Learned estimates of DFT results

1. CsCaGeTe3 [P-31m, #162], V_Cs defect, in the growth regime where the defect forms most readily: ML-r2SCAN+rVV10 with HSE06 band edges (remark: further charges may be stable) formation energy with Fermi level in mid gap 0.51 eV
2. Sr2P7Br [P213, #198], H_i defect: an ML model of the study of a defect (r2SCAN, against HSE06's band edges) (remark: further charges may be stable) defect's formation energy in mid-gap, under the growth that favours it 1.40 eV
3. La2O2Te [I4/mmm, #139], Cl_O defect, in the growth regime where the defect forms most readily: ML-r2SCAN with HSE06 band edges (remark: further charges may be stable) formation energy with Fermi level in mid gap 1.13 eV
4. MgCd3Se4 [P-43m], Fe on Mg's site, in the growth that favours it most: ML-r2SCAN+rVV10 with HSE06 band edges (remark: further charges may be stable) formation energy with Fermi level in mid gap 0.19 eV
5. calcium magnesium nitride (Ca2MgN2) [I4/mmm, #139], Ca_i defect, in the growth regime where the defect forms most readily: ML-r2SCAN with HSE06 band edges (remark: further charges may be stable) formation energy with Fermi level in mid gap 2.77 eV
6. InGa7As8 [F-43m], N on As's site, in the growth that favours it most: ML-r2SCAN with HSE06 band edges (remark: further charges may be stable) formation energy with Fermi level in mid gap 1.66 eV
7. NbVO4F2 [P63/mmc, #194], Ge_V defect, in the growth regime where the defect forms most readily: ML-r2SCAN with HSE06 band edges (remark: further charges may be stable) formation energy with Fermi level in mid gap 1.95 eV
8. barium magnesium bismuth fluoride (BaMgBiF) [P4/nmm, #129], Ni_Mg defect, in the growth regime where the defect forms most readily: ML-r2SCAN+rVV10 with HSE06 band edges (remark: further charges may be stable) formation energy with Fermi level in mid gap 1.22 eV